Output of a DFT surrogate for real and hypothetical materials (not first-principles results)

PdHfS<sub>2</sub> (P-3); ML-r2SCAN+rVV10; phonon contribution to the Helmholtz free energy (T = 200 K) 12.8 meV atom⁻¹
Pd<sub>2</sub>P (R-3m); ML-r2SCAN meta-GGA; phonon contribution to the Helmholtz free energy (T = 200 K) 10.3 meV atom⁻¹
LaGaSn<sub>2</sub> (P4/mmm); ML-r2SCAN meta-GGA; phonon contribution to the Helmholtz free energy (T = 200 K) -22.7 meV atom⁻¹
NdY<sub>2</sub>TaO<sub>7</sub> (Cmcm); ML-r2SCAN meta-GGA; phonon contribution to the Helmholtz free energy (T = 200 K) 49.7 meV atom⁻¹
NdY<sub>3</sub>S<sub>6</sub> (P2<sub>1</sub>/m); ML-r2SCAN meta-GGA; phonon contribution to the Helmholtz free energy (T = 200 K) 16.4 meV atom⁻¹
CaMg2Cu3O6 (Cc); ML-r2SCAN+U; phonon contribution to the Helmholtz free energy (T = 200 K) 52.1 meV atom⁻¹
CaSeO<sub>3</sub> (calcium selenite) (Pnma); ML-r2SCAN meta-GGA; phonon contribution to the Helmholtz free energy (T = 200 K) 51.2 meV atom⁻¹
NbO(AsO<sub>4</sub>) (P4/n); ML-r2SCAN meta-GGA; phonon contribution to the Helmholtz free energy (T = 200 K) 68.6 meV atom⁻¹
C<sub>3</sub>H<sub>3</sub>N<sub>3</sub>F<sub>2</sub> (P2<sub>1</sub>/c); ML-r2SCAN+rVV10; phonon contribution to the Helmholtz free energy (T = 200 K) 171.4 meV atom⁻¹
FeGa2(VO4)3 (Pmc21); ML-r2SCAN+U; phonon contribution to the Helmholtz free energy (T = 200 K) 66.0 meV atom⁻¹
SrMgSe<sub>2</sub> (C2/c); ML-r2SCAN+rVV10; phonon contribution to the Helmholtz free energy (T = 200 K) -0.5 meV atom⁻¹
Sr2Er2NiBi2O9 (P1); ML-r2SCAN+U; phonon contribution to the Helmholtz free energy (T = 200 K) 32.6 meV atom⁻¹
MnTi<sub>3</sub>S<sub>6</sub> (R-3); ML-r2SCAN meta-GGA; phonon contribution to the Helmholtz free energy (T = 200 K) 28.1 meV atom⁻¹
Cr<sub>4</sub>Ti<sub>2</sub>O<sub>9</sub> (P-3c1); ML-r2SCAN+U; phonon contribution to the Helmholtz free energy (T = 200 K) 69.0 meV atom⁻¹
Y<sub>10</sub>Zr<sub>5</sub>Ga<sub>3</sub>Ni<sub>12</sub> (Cm); ML-r2SCAN meta-GGA; phonon contribution to the Helmholtz free energy (T = 200 K) -0.1 meV atom⁻¹
CdCu<sub>5</sub>SnTe<sub>3</sub>S<sub>4</sub> (Immm); ML-r2SCAN+rVV10; phonon contribution to the Helmholtz free energy (T = 200 K) 0.1 meV atom⁻¹
Ba<sub>3</sub>Ir<sub>2</sub>H<sub>12</sub> (P-3m1); ML-r2SCAN meta-GGA; phonon contribution to the Helmholtz free energy (T = 200 K) 138.8 meV atom⁻¹
ZrMoSi (P4/nmm); ML-r2SCAN meta-GGA; phonon contribution to the Helmholtz free energy (T = 200 K) 28.9 meV atom⁻¹
La<sub>2</sub>AgAlSe<sub>5</sub> (Cc); ML-r2SCAN meta-GGA; phonon contribution to the Helmholtz free energy (T = 200 K) -6.8 meV atom⁻¹
Mg<sub>3</sub>SbN (P6<sub>3</sub>/mmc); ML-r2SCAN+rVV10; phonon contribution to the Helmholtz free energy (T = 200 K) 35.5 meV atom⁻¹
CdRuF6 (R-3); ML-r2SCAN+U; phonon contribution to the Helmholtz free energy (T = 200 K) 31.8 meV atom⁻¹
Ba<sub>10</sub>Ca<sub>2</sub>Mg<sub>3</sub>As<sub>10</sub> (I4mm); ML-r2SCAN+rVV10; phonon contribution to the Helmholtz free energy (T = 200 K) -12.9 meV atom⁻¹
Cs<sub>3</sub>SnF<sub>7</sub> (P4/mbm); ML-r2SCAN meta-GGA; phonon contribution to the Helmholtz free energy (T = 200 K) 6.1 meV atom⁻¹
Ge2O3Br2 (P-1); ML-r2SCAN meta-GGA; phonon contribution to the Helmholtz free energy (T = 200 K) 40.6 meV atom⁻¹
MgCdSeS (P1); ML-r2SCAN meta-GGA; phonon contribution to the Helmholtz free energy (T = 200 K) 7.9 meV atom⁻¹
Ag<sub>2</sub>UO<sub>2</sub>(BO<sub>3</sub>) (Cmcm); ML-r2SCAN+U; phonon contribution to the Helmholtz free energy (T = 200 K) 47.4 meV atom⁻¹
Ca<sub>2</sub>Y<sub>3</sub>SiO<sub>8</sub> (Fd-3m); ML-r2SCAN+U; phonon contribution to the Helmholtz free energy (T = 200 K) 52.7 meV atom⁻¹
Si7Sb (P-43m); ML-r2SCAN meta-GGA; phonon contribution to the Helmholtz free energy (T = 200 K) 42.3 meV atom⁻¹
ScCuAg<sub>2</sub>Se<sub>4</sub> (C2); ML-r2SCAN+rVV10; phonon contribution to the Helmholtz free energy (T = 200 K) -11.3 meV atom⁻¹
LaNiSi (P213); ML-r2SCAN meta-GGA; phonon contribution to the Helmholtz free energy (T = 200 K) 9.5 meV atom⁻¹
VAg<sub>5</sub>S<sub>8</sub> (F-43m); ML-r2SCAN meta-GGA; phonon contribution to the Helmholtz free energy (T = 200 K) 5.2 meV atom⁻¹
MoO<sub>3</sub> (molybdic anhydride) (P4/ncc); ML-r2SCAN meta-GGA; phonon contribution to the Helmholtz free energy (T = 200 K) 64.0 meV atom⁻¹